Estimates, from a fitted model

We note that Cs3Sb11 has an ML-estimated enthalpy of formation of -0.24 eV per atom. We note that the barium gadolinium zirconium oxide BaGd4Zr5O17 has an ML-estimated enthalpy of formation of -3.83 eV per atom.